Within ML-r²SCAN, tetragonal SnTe₂ (space group I-42d) is found to have a modulus of elasticity in shear of 7.2 GPa.
orthorhombic K₈SbTeAs (space group Immm) was studied in ML-r²SCAN, where its modulus of elasticity in shear equals 7.4 GPa.
orthorhombic GaBi₂O₄ (space group Pmmn) was studied in ML-GGA-PBEsol, where its modulus of elasticity in shear equals 28.6 GPa.
Within ML-r²SCAN, trigonal TaYAg₂Sb₂ (space group P-3m1) is found to have a modulus of elasticity in shear of 27.0 GPa.